compound  symmetry  system  functional  remark  result
InSe  C2/m  Br on Se's site, in the growth that favours it most  ML-r2SCAN+rVV10 with HSE06 band edges  further charges may be stable  formation energy with the Fermi level at midgap 0.27 eV
S₂NOF  R3̄m  -  ML-r2SCAN+rVV10  -  shear elastic modulus 7.3 GPa
Nb(110) in contact with Ta₂O₅(110)  -  -  ML-r2SCAN+rVV10 with HSE06 band edges  -  Φ_Bn 0.73 eV
non-crystalline Si₀.₅₄La₀.₄₆O₁.₀₄N₀.₄₉  -  -  an ML model of a learned potential  -  mass density 4.70 g/cm3